Estimates from a network trained on simulations (not simulated directly):

We ran ML-r2SCAN+rVV10 with HSE06 band edges on the point defect Na_Zn in CaZnTeSe [P3m1] (remark: further charges may be stable) and found that its charge-state transition level (0/1-) referenced to the VBM is 0.24 eV.
We ran ML-r2SCAN+U on Cs3VNi3SbO10 [P1] and found that its K_0 is 42.3 GPa.
When the point defect Co_O in ordered Sr0.8Ca0.2O [I4/m] is calculated with ML-r2SCAN with HSE06 band edges (remark: further charges may be stable), the charge-state transition level (0/1-) referenced to the VBM is 3.66 eV.
We ran ML-r²SCAN on Y5N3 [R-3m] and found that its estimated band-gap energy is 0.00 eV.
We ran ML-r²SCAN on RhPdGe2 [Pmc21] and found that its formation enthalpy is -0.52 eV per atom.
When amorphous silicon tantalum titanium oxynitride (Ta/(Si+Ta+Ti) = 0.17, Ti/(Si+Ta+Ti) = 0.04, N/(N+O) = 0.39) is calculated with ML-r²SCAN (remark: a learned potential made the glass), the estimated band gap (tail states included) is 2.19 eV.
When RbZnSnCl5 [C2/c] is calculated with ML-r2SCAN+rVV10, the K_0 is 17.4 GPa.
When amorphous Mg oxide is calculated with ML-r²SCAN (remark: a learned potential made the glass), the ε_s is 9.7.
When the (010) surface of ScVO4 [Pbcn] is calculated with ML-r2SCAN+rVV10, the IP is 8.19 eV.
When the (110) surface of Lu3ScSi4Ni4 [F-43m] is calculated with ML-r²SCAN, the work function is 3.74 eV.
We ran ML-r2SCAN+rVV10 on the (11-1) surface of Cs2CuTe3 [P21/c] and found that its IP is 3.45 eV.
We ran ML-r2SCAN+D3 on amorphous As10Ge5Se45Si40 (remark: a learned potential made the glass) and found that its energy of formation (E_form) is -0.23 eV per atom.
When SrPdPt3B [P6/mmm] is calculated with ML-r²SCAN, the G-modulus is 61 GPa.
We ran ML-HSE on BiVSiO6 [Pc] and found that its estimated band-gap energy is 3.30 eV.
When amorphous Si0.61Al0.36Ti0.03O1.82 is calculated with an ML model of a learned potential, the volumetric mass density is 2.37 g cm⁻³.
We ran ML-r2SCAN with HSE06's shift on Si0.55B0.36K0.09O1.69 glass (remark: a learned potential made the glass; this method failed a lab check) and found that its estimated E_g (Tauc) is 7.62 eV.